Estimates, from a fitted model

# ML-estimated ΔH_f [eV per atom]; ML-estimated mean atomic volume [Å³]
PaI$_{5}$ (C2/c) | -1.01 43
Y2.9Th0.1Fe5O12 | -2.60 11.9
AmBiO | -2.17 23
ThSi3 | -0.49 18.6
USb$_{3}$ | -0.48 26
PuCo | -0.24 17.1
U2GeH4O10 | -2.24 12.8
NpPb$_{2}$ | -0.24 28
ThNb$_{3}$ | -0.01 21
Np$_{2}$Pu$_{3}$ | -0.19 21
Ac2Mo2Ru2O11 | -2.32 13.3
ZnUB$_{2}$O$_{7}$ | -2.71 11.5
K2UF8 | -3.36 16.6
Np$_{2}$Te$_{5}$ | -1.01 29
UWO$_{6}$ | -2.66 16.2
PuCo$_{3}$ | -0.17 14.0